Surrogate-model predictions for real and hypothetical materials.

At the ML-DFT (r2SCAN) level, a (0 1 2)-oriented surface of orthorhombic LaMgAsO (Pmm2) shows a predicted forbidden gap width at the crystal surface of 1.1 eV. At the ML-DFT (r2SCAN) level, the (100) surface of K2U2O7 (P21/c) shows a predicted forbidden gap width at the crystal surface of 2.0 eV.